compound  symmetry  method  remark  result
trigonal GaInSiF₆  No. 156  ML-r²SCAN+rVV10  -  predicted direct-gap volume deformation potential a_V 3.03 eV
KLi3SiO4  I4/m  ML-r2SCAN meta-GGA  -  predicted direct-gap volume deformation potential a_V -6.64 eV
amorphous Sr54Hf46 oxide  -  ML-r²SCAN+rVV10  a learned potential made the glass  mean cationic coordination number ⟨CN⟩ 6.07
orthorhombic As₅Re  No. 65  ML-r2SCAN meta-GGA  -  volumetric mass density 8.02 g/cm3